Neural-network predictions for real and hypothetical materials

| Compound | Theory | Remark | Formation energy [eV/atom] |
|---|---|---|---|
| amorphous Si$_{0.87}$Sc$_{0.13}$O$_x$N$_y$ (N/(N+O) = 0.14) | ML-r²SCAN | a learned potential made the glass | -2.69 |
| amorphous Si64Mg36 oxynitride with 14% N | ML-r²SCAN | a learned potential made the glass | -2.62 |